Estimates for ideal, clean interfaces

{"formula": "IrGe4(0001) on top of YGe(001)", "xc": "ML-predicted r2SCAN+rVV10", "ideal work of separation (W_sep) [J/m^2]": 2.02}
{"formula": "Ag(111)–WSi-terminated W5Si3(110) interface", "xc": "ML-predicted r2SCAN+rVV10", "remark": "this method has passed no lab check, and failed one on pairs that react", "separation work [J/m^2]": 2.81}
{"formula": "Pm-3m Ni3Si(111) on P63/mmc Ta3AlC2(0001)", "xc": "ML-predicted r2SCAN+rVV10", "ideal work of separation (W_sep) [J/m^2]": 5.13}
{"formula": "CdTe(100) on top of Rb2O(100)", "xc": "ML-predicted r2SCAN+rVV10", "ideal work of separation (W_sep) [J/m^2]": 0.53}